{"formula": "amorphous Ge7Te89Se4", "xc": "ML-r2SCAN+rVV10", "remark": "a learned potential made the glass", "formation energy [eV/atom]": 0.11}
{"formula": "amorphous Si40N49O11 (ρ = 2.537 g/cm³)", "xc": "ML-r2SCAN+rVV10", "remark": "a learned potential made the glass", "formation energy [eV/atom]": -1.40}